Rh(111)–monolayer ZrS2 interface by ML-r2SCAN+rVV10 with HSE06 band edges (remark: this method failed a lab check) → n-SBH 0.64 eV
YIr2 on BAs(001) by ML-r²SCAN → γ_int 0.66 J/m2
amorphous Fe69Te31 oxide by ML-r2SCAN+rVV10 (remark: a learned potential made the glass) → E-modulus 68 GPa
NiAl(110)/MgTiO3(10−14) stack by ML-r2SCAN+rVV10 with HSE06 band edges → n-SBH 1.00 eV
junction between In0.5625Ga0.4375As0.9375P0.0625 and In0.8125Al0.1875As0.875Sb0.125, pseudomorphic on AlSb(001) by ML-HSE06 + spin-orbit coupling (remark: this method failed a lab check) → CBO (In0.8125Al0.1875As0.875Sb0.125 relative to In0.5625Ga0.4375As0.9375P0.0625) 0.17 eV
perovskite CaSnO3(100) grown on tetragonal CuInSe2(110) by ML-r2SCAN+rVV10 with HSE06 band edges → VBO (CaSnO3 relative to CuInSe2) -2.85 eV
barium praseodymium copper germanide Ba3Pr3Cu4Ge4 [P4/mmm] by ML-r2SCAN+rVV10 → shear modulus μ 24.9 GPa
diamond(111) contacted by Hf5Sn3 by ML-r2SCAN with HSE06 band edges (remark: this method failed a lab check) → n-SBH 4.02 eV
ZrC(100)–monolayer ZrS3 interface by ML-r2SCAN+rVV10 with HSE06 band edges (remark: this method failed a lab check) → n-SBH 0.02 eV
a-Si24.7Sr15.8O48.2N11.3 by ML-r²SCAN (remark: a learned potential made the glass) → estimated bandgap with tail states 3.44 eV
LiMgTlZnO4 [I-42m] by ML-r²SCAN (remark: without LO-TO splitting) → highest Γ-point phonon frequency 580 1/cm
amorphous silicon-tellurium-selenium (15 at.% Si, 55 at.% Te and 30 at.% Se) by ML-r2SCAN with HSE06's shift (remark: a learned potential made the glass; this method failed a lab check) → estimated Tauc band gap 0.82 eV